Within ML-r2SCAN+U, CrGeMoO6 (P-421m) is found to have a heat of formation of -2.07 eV atom⁻¹.
Within ML-r2SCAN with hybrid band edges, a-Si0.8Ti0.2O2 in contact with SiGe (remark: a learned potential made the glass; this method failed a lab check) is found to have a conduction band offset ΔEc (positive if lower in SiGe) of 2.11 eV.
Within ML-DFT (r2SCAN), trigonal Mg9ZnCu5Ir7Pt9 (P-3m1, trigonal) is found to have a plasma frequency of 4.54 eV.
C migration by the interstitial mechanism in Y4CSe3 (I4/mmm) (path: the easiest) was studied in ML-r2SCAN on a learned potential's paths, where its migration barrier equals 1.02 eV.
The (113) facet of tetragonal TaFePd6 (P4/mmm, tetragonal) was studied in ML-BEEF-vdW, on RPBE's structures, where its O adsorption energy (BEEF-vdW) equals -1.04 eV.
Within ML-hybrid DFT (HSE06), the (101) facet of monoclinic MnFe3F10 (C2/m, monoclinic) (from the bulk band edges) is found to have an ionization potential of 6.91 eV.
Within ML-r2SCAN+rVV10, cubic LaThMgSn8Hg (F-43m, cubic) is found to have an estimated bandgap of 0.00 eV.
K3Rb2Ti15N15O5 (P4/nmm) was studied in ML-hybrid DFT (HSE06), where its estimated bandgap equals 0.00 eV.
Within ML-PBEsol + SOC, orthorhombic CaAu2 (Imma, orthorhombic) is found to have a room-temperature resistivity of 12.9 μΩ cm.
Within ML-r2SCAN+rVV10, Rb2HgO2(001) deposited on NbBO4(110) (remark: this method failed a lab check) is found to have an interfacial work of separation of 0.31 J/m2.
Sb(0001) on Si-ended V3Si(111) (A15 structure) was studied in ML-r2SCAN+rVV10 (remark: this method failed a lab check), where its interfacial work of separation equals 1.90 J/m2.
Within ML-HSEsol, tetragonal AgCl2 (P4/mcc, tetragonal) is found to have an estimated bandgap of 0.64 eV.
Hf on BeTe(001) was studied in ML-DFT (r2SCAN), where its interfacial energy σ equals 0.31 J/m2.
amorphous Si69B24Li7 oxide was studied in ML-r2SCAN+rVV10 (remark: a learned potential made the glass), where its mass per unit volume equals 2.14 g/cm3.
Within ML-DFT (r2SCAN), tetragonal BaAg2Si2 (P4/nmm, tetragonal) is found to have an estimated bandgap of 0.00 eV.
Within ML-r2SCAN+U and HSE06, rhombohedral GdRhF6 (R-3, rhombohedral) is found to have a static relative permittivity of 5.79.
Within ML-DFT (r2SCAN), a neutral N vacancy in Th8FeN8 (Immm) (N-rich) is found to have a ΔEf of 3.69 eV.
The (001) facet of orthorhombic Ce3Fe4Ge4 (Immm, orthorhombic) was studied in ML-RPBE, where its DFT (RPBE) adsorption energy for N* equals -1.69 eV.
Within ML-r2SCAN+D3, a-Al10As17Se73 (at.%) (remark: a learned potential made the glass) is found to have an estimated bandgap without tail states of 1.54 eV.
a LaGaO3/LaAlxY1−xO3 (x = 0.25) heterostructure, strained to LaAl0.5Ga0.5O3 (001) was studied in an ML model of a dielectric-dependent hybrid + SOC (remark: this method failed a lab check), where its conduction band offset ΔEc (positive if lower in LaGaO3) equals 1.01 eV.
Within ML-r2SCAN+rVV10, Na(110) on S-ended Ti2SC(0001) (211 MAX structure) (remark: this method failed a lab check) is found to have an interfacial work of separation of 1.63 J/m2.
Within ML-r2SCAN+rVV10 with HSE06 band edges, Ag(111) on ZrO2-ended BaZrO3(001) (cubic perovskite structure) is found to have a φBn of 1.83 eV.
Within ML-r2SCAN+rVV10, a CuAu(101) coating on CaCO3(10−14) (remark: this method failed a lab check) is found to have an interfacial work of separation of 0.58 J/m2.
Within ML-hybrid DFT (HSE06), a-SiO2–Al2O3–Sc2O3 (68.4 mol% SiO2, 25 mol% Al2O3, 6.6 mol% Sc2O3) (remark: a learned potential made the glass) is found to have an estimated Eg (with band tails) of 5.64 eV.